These calculated values have been blurred a little, so none is exact

monoclinic HfO2, In_Hf-Mg_Hf pair
functional: approximate HSE06
remark: the host may rearrange around In_Hf–Mg_Hf(+2); the host may rearrange around In_Hf(+1); the host may rearrange around Mg_Hf(+1)
stabilization energy of the pair in In_Hf(+1) + Mg_Hf(+1) → In_Hf–Mg_Hf(+2): 1.07 eV